Estimates from a network trained on simulations:

With ML-r²SCAN, we obtain for RuYN2 (P63/mmc) an estimated Eg of 0.00 eV.

With ML-r2SCAN+rVV10, we obtain for Nb2PdSe6 (2L) (remark: this method failed a lab check) a work of separation W_sep of 0.355 J/m^2.

With ML-r²SCAN, we obtain for monoclinic Y3Ti2N4(101) surface (C2/m) a vacuum work function of 2.62 eV.

Calculations on monoclinic Ti2P3 (C2/m) with ML-r²SCAN yield an estimated Eg of 0.00 eV.

With ML-HSE06 + spin-orbit coupling, we obtain for the interface of MgS0.875Te0.125 with In0.25Al0.75As, strained to GaAs (001) (remark: this method failed a lab check) a CBO (In0.25Al0.75As − MgS0.875Te0.125) of -0.15 eV.

Calculations on melt-quenched amorphous germanium-silicon-antimony-tellurium (17 at.% Ge, 19 at.% Si, 10 at.% Sb and 54 at.% Te) with ML-r2SCAN+D3 (remark: a learned potential made the glass) yield a ΔE_form of 0.03 eV per atom.

With ML-r2SCAN+rVV10, we obtain for a neutral S vacancy in K2MgS2 (Ibam) (S-rich) a formation enthalpy of 4.72 eV.

Calculations on Al on Cs's site in Cs8TeSe3 (Pm-3m) with ML-HSE06 (remark: further charges may be stable) yield a (+1/0) charge transition level above the VBM of 1.84 eV.

With ML-r²SCAN, we obtain for BiIrGe (P-62m) an estimated Eg of 0.00 eV.

With ML-r²SCAN, we obtain for Zr6GaBi (Pm-3) a G-modulus of 45.9 GPa.

With ML-r²SCAN, we obtain for triclinic Sc4Ag3WAu3O12 (P-1) an estimated Eg of 1.56 eV.

With ML-r2SCANh, we obtain for triclinic ZnCu3TiTe4 (P-1) an enthalpy of formation of -0.41 eV per atom.